# Properties predicted by machine learning for possibly hypothetical materials

Formula & Functional & Remark & Gate electrode EWF [eV] \\
\hline
film of crystalline Lu3Mg on ZrO2 & ML-r2SCAN meta-GGA & a learned potential made the glass; this method failed a lab check & 3.50 \\
film of crystalline HfWC2 on ZrO2, interfacial oxygen 4.5 nm⁻² & ML-r2SCAN meta-GGA & a learned potential made the glass; this method failed a lab check & 3.74 \\
film of crystalline Nb3ZrN4 on SiO2 & ML-r2SCAN meta-GGA & a learned potential made the glass; this method failed a lab check & 4.09 \\
film of Zr3Sb on Al2O3 & ML-r2SCAN meta-GGA & a learned potential made the glass; this method failed a lab check & 3.69 \\
film of largely disordered Mg3Ba on Al2O3 & ML-r2SCAN meta-GGA & a learned potential made the glass; this method failed a lab check & 3.15 \\
film of crystalline IrNi on HfSiO4 & ML-r2SCAN meta-GGA & a learned potential made the glass; this method failed a lab check & 5.20 \\
film of CuZn on ZrO2 & ML-r2SCAN meta-GGA & a learned potential made the glass; this method failed a lab check & 3.95 \\
film of crystalline Os3Ir on HfO2, interfacial oxygen 4.5 nm⁻² & ML-r2SCAN meta-GGA & a learned potential made the glass; this method failed a lab check & 5.33 \\
crystalline TaWN2 on amorphous ZrO2 with 2 O/nm² between them & ML-r2SCAN meta-GGA & a learned potential made the glass; this method failed a lab check & 4.73 \\
film of HfCo on SiO2 & ML-r2SCAN meta-GGA & a learned potential made the glass; this method failed a lab check & 3.70 \\
film of BaSc on ZrO2 & ML-r2SCAN meta-GGA & a learned potential made the glass; this method failed a lab check & 3.53 \\
Be3Pt on amorphous HfSiO4 & ML-r2SCAN meta-GGA & a learned potential made the glass; this method failed a lab check & 4.10 \\
crystalline Ti3La on amorphous ZrO2 with 4.5 O/nm² between them & ML-r2SCAN meta-GGA & a learned potential made the glass; this method failed a lab check & 3.44 \\
V3Pd on amorphous ZrO2 with 2 O/nm² between them & ML-r2SCAN meta-GGA & a learned potential made the glass; this method failed a lab check & 4.00 \\
film of Pt3Sc on HfSiO4, interfacial oxygen 2 nm⁻² & ML-r2SCAN meta-GGA & a learned potential made the glass; this method failed a lab check & 5.08 \\
film of IrOs on Al2O3 & ML-r2SCAN meta-GGA & a learned potential made the glass; this method failed a lab check & 4.76 \\